Tl9GaTi3O12 (space group Pm) was studied in ML-r2SCANh, where its E$_f$ equals -1.8 eV atom⁻¹. Within ML-r2SCAN+rVV10, Sn$_4$Zn$_3$Ta$_4$CO$_{19}$ (space group R3, #146) (at T = 300 K) is found to have a κ$_{lat}$ without phonon-isotope scattering of 4 W/(m K). Within ML-r2SCAN+rVV10, glassy Sb$_{40}$Se$_{39}$Zn$_{21}$ (remark: a learned potential made the glass) is found to have a ΔE$_{form}$ of -0.2 eV atom⁻¹. The (110) surface of Y4GaCo8Cu4Si6 (space group Cmmm) was studied in ML-r2SCAN, where its vacuum work function equals 3.7 eV.